Machine-learning estimates, not calculations

hexagonal C(0001)/monoclinic YTaO4(010) / estimated r2SCAN+rVV10 (remark: this method failed a lab check: work of separation) / work of separation W_sep: 0.31 J m-2
K(110) deposited on WSi-terminated W5Si3(110) (W5Si3 type) / estimated r2SCAN+rVV10 (remark: this method has passed no lab check, and failed one on pairs that react) / work of separation W_sep: 1.08 J m-2
TaN(10-11) [P-62m]/cubic ScAl3(100) / estimated r2SCAN+rVV10 / work of separation W_sep: 2.91 J m-2
orthorhombic PtSi(101)/D03 Fe3Al(111) / estimated r2SCAN+rVV10 / work of separation W_sep: 3.76 J m-2
cubic YN(100)/tetragonal Zr3GeO8(001) / estimated r2SCAN+rVV10 / work of separation W_sep: 1.63 J m-2
cubic NiAl(110)/tetragonal Zr3GeO8(103) / estimated r2SCAN+rVV10 (remark: this method failed a lab check: work of separation) / work of separation W_sep: 1.91 J m-2
tetragonal YSi2(103)/wurtz-stannite Cu2HgSiSe4(010) / estimated r2SCAN+rVV10 (remark: this method failed a lab check: work of separation) / work of separation W_sep: 0.73 J m-2
hexagonal MoN(10-10)/cubic Laves phase NdPt2(100) / estimated r2SCAN+rVV10 / work of separation W_sep: 3.42 J m-2
tetragonal Nb5Ge3(211)/α-W(110) / estimated r2SCAN+rVV10 / work of separation W_sep: 4.59 J m-2
orthorhombic Ag3Sn(100)/cubic LuRh2(111) / estimated r2SCAN+rVV10 / work of separation W_sep: 2.95 J m-2
cubic Yb(111)/cubic Sc3InN(111) / estimated r2SCAN+rVV10 / work of separation W_sep: 2.22 J m-2
rhombohedral RbHoO2(0001)/orthorhombic SrGa2Te4(110) / estimated r2SCAN+rVV10 / work of separation W_sep: 0.58 J m-2
Pm-3m LaPd3(111) on Pmmn Ag3Sn(100) / estimated r2SCAN+rVV10 / work of separation W_sep: 2.33 J m-2
tetragonal Ba3In2O6(001)/cubic TiCoSb(100) / estimated r2SCAN+rVV10 / work of separation W_sep: 1.38 J m-2
L21 Co2MnSn(111)/WC-type MoP(10-11) / estimated r2SCAN+rVV10 / work of separation W_sep: 4.34 J m-2
Fm-3m BaO(100) on P63mc PbI2(0001) [4H polytype] / estimated r2SCAN+rVV10 / work of separation W_sep: 0.24 J m-2
trigonal La2O2Se(0001)/rhombohedral MgCN2(01-12) / estimated r2SCAN+rVV10 / work of separation W_sep: 0.65 J m-2
P4/nmm ZrS(001) on P-6m2 WN(10-10) / estimated r2SCAN+rVV10 / work of separation W_sep: 1.68 J m-2
monoclinic TaS3(10-2)/cubic K2PtCl6(100) / estimated r2SCAN+rVV10 (remark: this method failed a lab check: work of separation) / work of separation W_sep: 0.15 J m-2
tetragonal Ti4O5(001)/cubic InSb(100) / estimated r2SCAN+rVV10 (remark: this method failed a lab check: work of separation) / work of separation W_sep: 1.04 J m-2
B2 TiRe(111)/hexagonal Zn(0001) / estimated r2SCAN+rVV10 / work of separation W_sep: 3.42 J m-2
cubic LaPd3(110)/α-ZnAl2S4(110) / estimated r2SCAN+rVV10 (remark: this method failed a lab check: work of separation) / work of separation W_sep: 1.6 J m-2
Fm-3m Pt(100) on I-42d AgGaSe2(110) / estimated r2SCAN+rVV10 (remark: this method failed a lab check: work of separation) / work of separation W_sep: 2.38 J m-2
antifluorite Ir2P(110)/cubic GaAs(100) / estimated r2SCAN+rVV10 (remark: this method failed a lab check: work of separation) / work of separation W_sep: 2.8 J m-2
cubic ScNiBi(100)/tetragonal BiOBr(001) / estimated r2SCAN+rVV10 / work of separation W_sep: 0.61 J m-2
I4mm Pb2ZrTiO6(100) [perovskite (110)] on Fd-3m ZnAl2O4(110) / estimated r2SCAN+rVV10 / work of separation W_sep: 2.89 J m-2
Pmmn Ag3Sn(021) on P42/mnm MgF2(100) / estimated r2SCAN+rVV10 (remark: this method failed a lab check: work of separation) / work of separation W_sep: 0.36 J m-2
Pm-3m ThRh3(100) on R-3m SrUO4(01-12) / estimated r2SCAN+rVV10 (remark: this method failed a lab check: work of separation) / work of separation W_sep: 1.64 J m-2
pyrite CoS2(100)/fcc Pt(100) / estimated r2SCAN+rVV10 / work of separation W_sep: 2.46 J m-2
orthorhombic GeS(100)/zinc-blende ZnTe(100) / estimated r2SCAN+rVV10 / work of separation W_sep: 0.39 J m-2
orthorhombic Sr3GeO(001)/cubic GaAs(110) / estimated r2SCAN+rVV10 / work of separation W_sep: 1.06 J m-2
I4/mmm TaNi2(001) on Pm-3m TlBr(100) / estimated r2SCAN+rVV10 (remark: this method failed a lab check: work of separation) / work of separation W_sep: 0.82 J m-2